Al3PtSr [I4/mmm, No. 139] / ML-r2SCAN meta-GGA / ε″ (interband, 2 eV) 16
Cu3La3Ni2Sn [Amm2, No. 38] / ML-r2SCAN meta-GGA / ε″ (interband, 2 eV) 19
Ag2Co5Fe [P3, No. 143] / ML-r2SCAN meta-GGA / ε″ (interband, 2 eV) 18
Sc4Ag3Zn [P4/mmm] / ML-r2SCAN meta-GGA / ε″ (interband, 2 eV) 9
Cr2Ir3N [R-3m, No. 166] / ML-r2SCAN meta-GGA / ε″ (interband, 2 eV) 35
Hf3MgRh5Zr3 [P4/mmm, No. 123] / ML-r2SCAN meta-GGA / ε″ (interband, 2 eV) 13
Hf2N3Zr2 [Amm2, No. 38] / ML-r2SCAN meta-GGA / ε″ (interband, 2 eV) 16
SbSc3Te3 [Pm-3m, No. 221] / ML-r2SCAN meta-GGA / ε″ (interband, 2 eV) 11
AlAsZr2 [Amm2, No. 38] / ML-r2SCAN meta-GGA / ε″ (interband, 2 eV) 18
Ag2Ir5Pt [Fmmm, No. 69] / ML-r2SCAN meta-GGA / ε″ (interband, 2 eV) 30
Co6LaSb2Y [Imma, No. 74] / ML-r2SCAN meta-GGA / ε″ (interband, 2 eV) 19
NbPt4Rh5 [P4/mmm, No. 123] / ML-r2SCAN meta-GGA / ε″ (interband, 2 eV) 29
In8Ir7MoO48Sr16 [Cm, No. 8] / ML-r2SCAN meta-GGA / ε″ (interband, 2 eV) 1.8
Au7Ba2Bi [P321, No. 150] / ML-r2SCAN meta-GGA / ε″ (interband, 2 eV) 15
Ge21Ni3PdRh7Ti32 [R-3m, No. 166] / ML-r2SCAN meta-GGA / ε″ (interband, 2 eV) 21
Be35AgP14O11 [Pm-3n] / ML-r²SCAN+rVV10 / ε″ (interband, 2 eV) 1.0
In2ZnZr3 [P4/mmm, No. 123] / ML-r2SCAN meta-GGA / ε″ (interband, 2 eV) 15
CuSiTa2Ti2 [Cmmm, No. 65] / ML-r2SCAN meta-GGA / ε″ (interband, 2 eV) 22
HfFeNiPt [F-43m] / ML-r2SCAN meta-GGA / ε″ (interband, 2 eV) 19
NiSe2 [R-3m, No. 166] / ML-r²SCAN+rVV10 / ε″ (interband, 2 eV) 19
Y35Sn5Rh24 [P21/m] / ML-r2SCAN meta-GGA / ε″ (interband, 2 eV) 16
BaGeIr2Pd4 [R-3m, No. 166] / ML-r2SCAN meta-GGA / ε″ (interband, 2 eV) 20
NZr2 [R-3m, No. 166] / ML-r2SCAN meta-GGA / ε″ (interband, 2 eV) 18
HfPd4Zn2Rh [P4/mmm] / ML-r2SCAN meta-GGA / ε″ (interband, 2 eV) 25
Al6Ir5 [Immm, No. 71] / ML-r2SCAN meta-GGA / ε″ (interband, 2 eV) 16
CuGe4Ru [I4/mcm, No. 140] / ML-r2SCAN meta-GGA / ε″ (interband, 2 eV) 26
AsBTa2 [P63/mmc, No. 194] / ML-r2SCAN meta-GGA / ε″ (interband, 2 eV) 18
Cu12In3P [P4/mmm] / ML-r2SCAN meta-GGA / ε″ (interband, 2 eV) 11
Ce3S4 [I4/mmm, No. 139] / ML-r2SCAN meta-GGA / ε″ (interband, 2 eV) 1.7
Co2Sc2Si [Immm, No. 71] / ML-r2SCAN meta-GGA / ε″ (interband, 2 eV) 20
BiGa2Rh8 [C2/m, No. 12] / ML-r2SCAN meta-GGA / ε″ (interband, 2 eV) 30
Au5Fe3 [P63/mmc, No. 194] / ML-r2SCAN meta-GGA / ε″ (interband, 2 eV) 16